A fitted model's guesses for materials that may not exist (not first-principles results):

We ran ML-DFT-HSE06 on As2Se4Sr (10-1) (P1) (from the bulk band edges) and found that its E_vac − E_VBM is 5.53 eV. We ran ML-r²SCAN+rVV10 with HSE06 band edges on Fm-3m Au(111)/R-3m B6As(10-11) (remark: this method failed a lab check) and found that its electron Schottky barrier is 1.80 eV. When Al10Mg7 (R-3m) is calculated with ML-DFT-r2SCAN, the K0 is 60 GPa. When Br6MgTc (P-31m) is calculated with ML-r²SCAN+rVV10, the hole effective mass mp* is 3.14 mₑ. When Mo on As's site in Ta4Co5As5 (I-4) is calculated with ML-DFT-HSE06 (remark: further charges may be stable), the (0/+1) level relative to the valence band maximum is 1.01 eV. When B on Sn's site in Mg2SnGeN4 (Pmn21) is calculated with ML-DFT-HSE06 (remark: further charges may be stable), the (−1/0) level relative to the valence band maximum is 1.05 eV. When Li3O4Pa (I4/mmm) is calculated with ML-DFT-r2SCAN, the electron band mass is 13.2 mₑ. When amorphous Ge33As18Te49 is calculated with an ML model of a learned potential, the mass density is 5.21 g/cm^3. When an Au3La/amorphous SiO2 gate stack is calculated with ML-DFT-r2SCAN (remark: a learned potential made the glass), the work of separation W_sep without relaxation is 1.15 J/m². We ran ML-DFT-r2SCAN on B2BiSc2 (40-41) (P-6m2) and found that its E_vac − EF is 3.63 eV. When F migration by the vacancy mechanism in Tl2Bi2(SeO3)3F2 (Cm) (charge: -1, path: the easiest) is calculated with ML-HSE06 on a learned potential's paths, the activation energy for migration is 0.51 eV. When Cd solute in Pt at 450 K is calculated with ML-DFT-r2SCAN, the grain boundary segregation free energy is -0.22 eV. We ran ML-DFT-r2SCAN on C2N3Na (0001) (P-3m1) and found that its E_vac − E_VBM is 5.58 eV. We ran ML-r²SCAN+rVV10 with HSE06 band edges on Fd-3m Bi2Ir2O7(100)/R-3 In6WO12(11-20) (remark: this method failed a lab check) and found that its electron Schottky barrier is 0.87 eV. We ran ML-DFT-r2SCAN on V5Se8 (P-1) and found that its G is 40.5 GPa. We ran ML-DFT-r2SCAN on BCa3Gd3MgO10 (C2/m) (temperature: 300) and found that its lattice contribution to the thermal conductivity at 300 K (directional average, single isotope per element, r2SCAN + BTE) is 2.37 W m⁻¹ K⁻¹. When a ZnSeTe (12.5% Te)/HgCdS (68.75% Hg) heterostructure, coherently strained to (001)-oriented In0.75Al0.25As is calculated with ML-HSE06 + spin-orbit coupling (remark: this method failed a lab check), the valence band lineup (ZnSe0.875Te0.125 measured from Hg0.6875Cd0.3125S) is 0.31 eV. We ran ML-r²SCAN+rVV10 on Sb37Se26Te37 glass (remark: a learned potential made the glass) and found that its formation energy E_f is -0.08 eV/atom. We ran ML-r²SCAN with hybrid band edges on amorphous Be0.6Mg0.4O0.73N0.18 on 4H-SiC (remark: a learned potential made the glass; this method failed a lab check) and found that its conduction band discontinuity (Be0.6Mg0.4O0.73N0.18 relative to 4H-SiC) is 0.62 eV. When CoNbTe4 (Pmn21) is calculated with ML-r²SCAN+rVV10, the predicted energy gap is 0.00 eV. When AcF7LiSeV (P42/mcm) is calculated with ML-DFT-HSE06, the predicted energy gap is 1.63 eV. When an AlGaAs (50% Al)/In0.5Al0.5As0.3125P0.6875 heterostructure, coherently strained to (001)-oriented Al0.375Ga0.625P is calculated with ML-HSE06 + spin-orbit coupling (remark: this method failed a lab check), the conduction band lineup (In0.5Al0.5As0.3125P0.6875 measured from Al0.5Ga0.5As) is -0.25 eV. When N_As in AsLaSeSr (R3m) is calculated with ML-DFT-HSE06 (remark: further charges may be stable), the (−1/0) level relative to the valence band maximum is 1.60 eV. We ran ML-DFT-r2SCAN on Na7O6P (P21) and found that its K0 is 49.6 GPa.